A machine-learned model estimated all of the following values to approximate the stated functional; they are not calculations or measurements. Some random noise has been added.

For the Yb (fcc)/Si(001) heterointerface hosting one Ge atom in place of a host Si atom (remark: an idealized interface), we find the estimated r2SCAN interface segregation energy (lowest-energy interface site minus semiconductor bulk site) to be about -0.2 eV.
Here the pairwise binding energy for the nearest-neighbour configuration of a single B interstitial and an extra Nb atom between lattice sites in SiGe (remark: all defects neutral) is given by estimated HSE06 as about 1.88 eV.
With estimated HSE06, the binding energy (drop in energy from two distant neutral defects to one neutral pair) for interstitial Mo directly beside one vanadium atom in place of a host Ga atom in zinc-blende GaP is about 2.44 eV.
Result for the LaIr2/SiGe(001) interface with the Mg-on-Si substitution (remark: an idealized interface), estimated r2SCAN level, interfacial dopant segregation energy: -2.5 eV.
In this work, the relaxed separation energy per unit area for the TiAl(101)/Pd-ended delafossite-type PdCoO2(0001) junction incorporating 5.8e14 atoms/cm² of Zr (remark: this method has passed no lab check, and failed one on pairs that react) at the estimated r2SCAN+rVV10 level is about 3.0 J/m².
The predicted relaxed separation work for the Zn(0001)/Ti-ended Ti5Si3(10-11) (Mn5Si3 structure) junction incorporating O at 0.57 monolayer coverage (remark: this method has passed no lab check, and failed one on pairs that react), using estimated r2SCAN+rVV10, is 0.6 J/m².
Question: For the defect in germanium made by adding one F atom in an interstitial position to the dopant-decorated vacancy Mg3V, what is the interstitial detachment energy (cost of moving the added interstitial far from the cluster, all species neutral) in estimated HSE06? Answer: about 3.9 eV.
According to estimated r2SCAN, the relaxed separation work (lower of the values for leaving the impurity on the film or on the substrate) for the Cr(110)/lithium niobate-type LiTaO3(10-10) interface after the addition of 1.2e15 H atoms per square centimetre (remark: not checked against measurements) equals about 0.6 J/m².
In estimated HSE06, the binding energy (drop in energy from two distant neutral defects to one neutral pair) associated with a complex of Mo at an interstitial site and substitutional Bi on the Se site at nearest-neighbour separation in bulk 2H-WSe2 is 0.78 eV.
Estimated r2SCAN+rVV10 | Nb-ended aluminium diboride-type NbB2(0001) covered first with C at 0.50 monolayer coverage and then with In(101) (remark: this method has passed no lab check, and failed one on pairs that react) | work of separation | about 2.5 J/m²
Q: What is the estimated HSE06 neutral-pair binding energy (positive when the pair is more stable than its separate neutral parts) for the Cr_Mo substitutional defect adjacent to one vanadium atom in place of a host Mo atom in monolayer MoSe2? A: 0.73 eV.
Property: segregation energy (dopant energy at the best interface site minus that inside the semiconductor); system: P substituting for Si at the interface that Si(110) forms with PdGa (remark: an idealized interface); estimated r2SCAN value: about -1.1 eV.
Estimated pair dissociation energy (energy needed to split the neutral pair into isolated neutral defects) for the nearest-neighbour pair of an interstitial C atom and an interstitial Hf atom in CdTe (F-43m) (estimated HSE06): 3.7 eV.
